Crystal  Space group  Case  Theory  Energy to exchange two nearby atoms [eV]
Al2N4W  I-4, no. 82  (Al_W + W_Al) defect complex, charge: 0  ML-r2SCAN  2.47
Th4C3  R-3m  C and Th on each other's sites, charge: 0  ML-r2SCAN  7.85
Au4GaMg2  C2/m, no. 12  (Ga_Au + Au_Ga) defect complex, charge: 0  ML-r2SCAN  0.47
TcSn2SbMo4As7  P4mm  As and Tc on each other's sites, charge: 0  ML-r2SCAN  3.21
Bi3IrO7  P-1  Bi–Ir exchange defect, charge: 0  ML-r2SCAN  1.82
Cr7Pt9  I4/mmm, no. 139  (Cr_Pt + Pt_Cr) defect complex, charge: 0  ML-r2SCAN  0.46
CaV4O11  P6322  Ca and V on each other's sites, charge: 0  ML-r2SCAN  3.24
AlIr2Zn9  P4/mmm, no. 123  (Al_Zn + Zn_Al) defect complex, charge: 0  ML-r2SCAN  -0.19
Cu2Fe3O8  P-1, no. 2  (Cu_Fe + Fe_Cu) defect complex, charge: 0  ML-r2SCAN+U  0.19
N4Ti2V2Y  Pmmm, no. 47  interchange of one V atom and one Y atom, charge: 0  ML-r2SCAN  2.15
Al8Ca3Sr3  Immm, no. 71  (Ca_Al + Al_Ca) defect complex, charge: 0  ML-r2SCAN  1.45
erbium orthovanadate (ErVO4)  P2/c, no. 13  interchange of one V atom and one Er atom, charge: 0  ML-r2SCAN  3.51